# Predictions of a model fitted to DFT for materials that may not exist (not simulated directly)

ML-r2SCAN run on Fr2KCaCl5 (Cmc21, No. 36) finished: Eg (r2SCAN, no SOC) = 5.24 eV
ML-r2SCAN run on CsNa3Tl2F6 (P31m, No. 157) finished: Eg (r2SCAN, no SOC) = 4.00 eV
ML-r2SCAN run on TmAgTe2 (P-421m) (remark: 4f levels left out) finished: Eg (r2SCAN, no SOC) = 1.10 eV
ML-r2SCAN run on CsMg2AlTlSbCl12 (P-3, No. 147) finished: Eg (r2SCAN, no SOC) = 3.74 eV